These calculated values have been blurred a little, so none is exact

4H-SiC, C-site B with an adjacent C vacancy in the -1 charge state by approximate HSE06 → activation energy for migration (within the (0 0 1) plane) 4.42 eV
Y2O3, Mg_Y–V_Y complex in charge state -4, bixbyite by approximate r2SCAN (remark: The guest and the vacancy have formal charges of one sign, so they may repel, and be kept together only by the definition) → rate-limiting migration barrier (in all three dimensions) 2.54 eV
rock-salt MgO, N_O + V_O complex in the +1 charge state by approximate r2SCAN → migration barrier (in all three dimensions) 1.77 eV
wurtzite AlN, -1 state of interstitially diffusing B, unpaired electrons: 2 by approximate r2SCAN (remark: If the spin changes on the way, to 0 unpaired electrons, the barrier in r2SCAN could be as low as 0.70 eV; In HSE06 the form with 0 unpaired electrons is 0.08 eV lower, and its own barrier is 0.64 eV) → migration enthalpy (within the (0 0 1) plane) 1.97 eV
YOF (R-3m), Mn atom at an interstitial site in charge state +3, rhombohedral, unpaired electrons: 4 by approximate r2SCAN (remark: r2SCAN's barrier changed by +0.32 eV from the smaller supercell to the larger, so it may not be converged in the cell's size; In r2SCAN a form with the displaced host atom further from the guest, or the host further rearranged, lies up to 0.4 eV below the lowest compact form; In r2SCAN the search met a form with two or more host atoms on other elements' sites, 2.9 eV under the path's top; The r2SCAN search in 96 sites also met a path whose top is at only about 2.0 eV; The lowest form's or the saddle's largest moves, in the smaller cell and then in HSE06, add up to over 0.8 Å, so HSE06's value is less sure) → migration energy (within the (0 0 1) plane) 2.74 eV
hafnon, HfSiO4, Ar_i with charge 0 by approximate r2SCAN → migration energy (along [0 0 1]) 0.48 eV
rutile TiO2, Ta interstitial in charge state +5 by approximate HSE06 (remark: r2SCAN's barrier changed by -0.34 eV from the smaller supercell to the larger, so it may not be converged in the cell's size; In r2SCAN another form that isn't compact lies up to 0.2 eV below the one that the barrier counts from) → diffusion barrier (within the (0 0 1) plane) 1.38 eV
Al2O3 (R-3c), vacancy-assisted Y on Al sites (with V_Al) in the -3 charge state, corundum by approximate HSE06 → long-range migration barrier (in all three dimensions) 2.72 eV
BN (F-43m), Co in interstitial configuration in the +1 charge state, zinc-blende, unpaired electrons: 2 by approximate r2SCAN → migration barrier (in all three dimensions) 1.36 eV
Ga2O3, As on interstitial sites in charge state +3, β-phase by approximate r2SCAN → migration barrier (along [0 1 0]) 0.91 eV
SnO2, Mo_int [+3], rutile, unpaired electrons: 3 by approximate r2SCAN (remark: At the lowest form or the saddle a carrier is only weakly bound, and spreads over much of the supercell; If the spin changes on the way, to 1 unpaired electrons, the barrier in r2SCAN could be as low as 1.38 eV; If the spin changes on the way, to 1 unpaired electrons, the barrier in HSE06 could be as low as 1.51 eV) → long-range migration barrier (along [1 0 0]) 1.48 eV
GeO2, interstitial Hf atom in charge state +2, rutile by approximate HSE06 (remark: At the lowest form or the saddle a carrier is only weakly bound, and spreads over much of the supercell) → energy barrier for diffusion (excluding formation) (within the (0 0 1) plane) 3.35 eV
Si2N2O (Cmc21), Sn migration by the interstitial mechanism, orthorhombic, charge 0 by approximate r2SCAN → migration barrier (along [0 0 1]) 0.74 eV
InP (F-43m), migration of interstitial nickel, zinc-blende, charge 0 by approximate HSE06 → activation energy for migration (in all three dimensions) 0.77 eV
Ge (Fd-3m), boron migration by the vacancy mechanism, diamond-cubic, on Ge's site, paired with a vacancy of Ge, charge -2, unpaired electrons: 1 by approximate r2SCAN (remark: The search reached its limit of time before it had tried every likely hop, so a lower path is likelier than usual; At the lowest form or the saddle a carrier is only weakly bound, and spreads over much of the supercell) → rate-limiting migration barrier (in all three dimensions) 2.96 eV
SiO2, 0 state of Cr on interstitial sites, α-quartz, unpaired electrons: 4 by approximate HSE06 → kinetic barrier to long-range diffusion (along [0 0 1]) 1.06 eV
ZrO2 (P21/c), migration of interstitial As, monoclinic, charge +5 by approximate r2SCAN → activation energy for migration (along [1 0 1]) 2.77 eV
InGaAs2 (P-4m2), mobile interstitial Mo [+2], ordered zinc-blende, unpaired electrons: 2 by approximate r2SCAN (remark: The search reached its limit of time before it had tried every likely hop, so a lower path is likelier than usual; If the spin changes on the way, to 4 unpaired electrons, the barrier in r2SCAN could be as low as 0.62 eV; If the spin changes on the way, to 4 unpaired electrons, the barrier in HSE06 could be as low as 0.62 eV) → kinetic barrier to long-range diffusion (within the (0 0 1) plane) 1.43 eV
Al, interstitial B atom, fcc by approximate r2SCAN → migration energy (in all three dimensions) 0.91 eV
ZrSiO4 (I41/amd), He migration by the interstitial mechanism, zircon-type, charge 0 by approximate r2SCAN → kinetic barrier to long-range diffusion (along [0 0 1]) 0.24 eV
rhombohedral LaAlO3, interstitial Hf atom in charge state +2, unpaired electrons: 2 by approximate r2SCAN (remark: In HSE06 the form with 0 unpaired electrons is 0.05 eV lower, and its own barrier is 2.66 eV) → migration barrier (in all three dimensions) 2.56 eV
Sc2O3, -4 state of Zn_Sc–V_Sc pair, bixbyite by approximate HSE06 (remark: The guest and the vacancy have formal charges of one sign, so they may repel, and be kept together only by the definition) → hopping barrier for long-range diffusion (in all three dimensions) 2.02 eV
bixbyite In2O3, Na interstitial in the +1 charge state by approximate r2SCAN → long-range migration barrier (in all three dimensions) 1.18 eV
InGaZnO4, +5 state of Ta(i), ordered crystalline by approximate r2SCAN (remark: The r2SCAN search in the smaller supercell gave a path whose top lies 0.4 eV above this path's highest saddle in that same cell; In r2SCAN a form with the displaced host atom further from the guest, or the host further rearranged, lies up to 1.2 eV below the lowest compact form) → diffusion barrier (along [0 1 0]) 1.62 eV